{"compound": "a-Ge₇₁Si₄S₂₅", "method": "ML-r2SCAN with HSE06's shift", "remark": "a learned potential made the glass; this method failed a lab check", "estimated Tauc gap energy E_T [eV]": 0.5}
{"compound": "amorphous Ta56Ti34Hf10 oxide", "method": "ML-r2SCAN with HSE06's shift", "remark": "a learned potential made the glass; this method failed a lab check", "estimated Tauc gap energy E_T [eV]": 4.3}
{"compound": "amorphous Hf88Sr6La6 oxide", "method": "ML-r2SCAN with HSE06's shift", "remark": "a learned potential made the glass; this method failed a lab check", "estimated Tauc gap energy E_T [eV]": 5.5}
{"compound": "amorphous Ti51Si41Zr8 oxide", "method": "ML-r2SCAN with HSE06's shift", "remark": "a learned potential made the glass; this method failed a lab check", "estimated Tauc gap energy E_T [eV]": 4.4}
{"compound": "a-Sb₄₆Te₄₅Se₉", "method": "ML-r2SCAN with HSE06's shift", "remark": "a learned potential made the glass; this method failed a lab check", "estimated Tauc gap energy E_T [eV]": 0.6}
{"compound": "amorphous P68Si32 oxide", "method": "ML-r2SCAN with HSE06's shift", "remark": "a learned potential made the glass; this method failed a lab check", "estimated Tauc gap energy E_T [eV]": 7.5}
{"compound": "a-Sb₁₃Ge₁₂S₅₅Se₂₀", "method": "ML-r2SCAN with HSE06's shift", "remark": "a learned potential made the glass; this method failed a lab check", "estimated Tauc gap energy E_T [eV]": 1.9}
{"compound": "amorphous Ti51Si49 oxynitride with 33% N", "method": "ML-r2SCAN with HSE06's shift", "remark": "a learned potential made the glass; this method failed a lab check", "estimated Tauc gap energy E_T [eV]": 3.4}
{"compound": "a-Sb₆₇Sn₁₃Se₂₀", "method": "ML-r2SCAN with HSE06's shift", "remark": "a learned potential made the glass; this method failed a lab check", "estimated Tauc gap energy E_T [eV]": 0.3}
{"compound": "amorphous La37Ta35Co20Si8 oxide", "method": "ML-r2SCAN with HSE06's shift", "remark": "a learned potential made the glass; this method failed a lab check", "estimated Tauc gap energy E_T [eV]": 4.7}
{"compound": "amorphous 60.1PbO–27.3Al₂O₃–12.6B₂O₃ (mol%)", "method": "ML-r2SCAN with HSE06's shift", "remark": "a learned potential made the glass; this method failed a lab check", "estimated Tauc gap energy E_T [eV]": 3.5}
{"compound": "amorphous 94.2TiO₂–5.8Bi₂O₃ (mol%)", "method": "ML-r2SCAN with HSE06's shift", "remark": "a learned potential made the glass; this method failed a lab check", "estimated Tauc gap energy E_T [eV]": 3.8}
{"compound": "amorphous Fe83Si17 oxynitride with 5% N", "method": "ML-r2SCAN with HSE06's shift", "remark": "a learned potential made the glass; this method failed a lab check", "estimated Tauc gap energy E_T [eV]": 3.9}
{"compound": "amorphous Ni82Nb18 oxide", "method": "ML-r2SCAN with HSE06's shift", "remark": "a learned potential made the glass; this method failed a lab check", "estimated Tauc gap energy E_T [eV]": 4.0}
{"compound": "amorphous Al40Se33B27 oxide", "method": "ML-r2SCAN with HSE06's shift", "remark": "a learned potential made the glass; this method failed a lab check", "estimated Tauc gap energy E_T [eV]": 5.0}
{"compound": "amorphous 56.8Al₂O₃–30.5SiO₂–12.7Y₂O₃ (mol%)", "method": "ML-r2SCAN with HSE06's shift", "remark": "a learned potential made the glass; this method failed a lab check", "estimated Tauc gap energy E_T [eV]": 6.1}
{"compound": "amorphous Al62Zr38 oxide", "method": "ML-r2SCAN with HSE06's shift", "remark": "a learned potential made the glass; this method failed a lab check", "estimated Tauc gap energy E_T [eV]": 5.5}
{"compound": "amorphous 49.1Al₂O₃–26.3La₂O₃–24.6SrO (mol%)", "method": "ML-r2SCAN with HSE06's shift", "remark": "a learned potential made the glass; this method failed a lab check", "estimated Tauc gap energy E_T [eV]": 5.7}
{"compound": "amorphous Ga33Si26S24Se17", "method": "ML-r2SCAN with HSE06's shift", "remark": "a learned potential made the glass; this method failed a lab check", "estimated Tauc gap energy E_T [eV]": 1.5}
{"compound": "amorphous 35.3La₂O₃–56.1SiO₂–8.6Nb₂O₅ (mol%)", "method": "ML-r2SCAN with HSE06's shift", "remark": "a learned potential made the glass; this method failed a lab check", "estimated Tauc gap energy E_T [eV]": 4.9}
{"compound": "amorphous 68HfO₂–20ZrO₂–12GeO₂ (mol%)", "method": "ML-r2SCAN with HSE06's shift", "remark": "a learned potential made the glass; this method failed a lab check", "estimated Tauc gap energy E_T [eV]": 5.3}
{"compound": "a-Hf₀.₅₆Si₀.₄₄O₀.₆₈₇N₀.₈₇₅", "method": "ML-r2SCAN with HSE06's shift", "remark": "a learned potential made the glass; this method failed a lab check", "estimated Tauc gap energy E_T [eV]": 3.7}
{"compound": "amorphous 70.1SiO₂–27.3Lu₂O₃–2.6Y₂O₃ (mol%)", "method": "ML-r2SCAN with HSE06's shift", "remark": "a learned potential made the glass; this method failed a lab check", "estimated Tauc gap energy E_T [eV]": 6.2}
{"compound": "a-Sb₂₂Si₇Te₆₅Se₆", "method": "ML-r2SCAN with HSE06's shift", "remark": "a learned potential made the glass; this method failed a lab check", "estimated Tauc gap energy E_T [eV]": 0.7}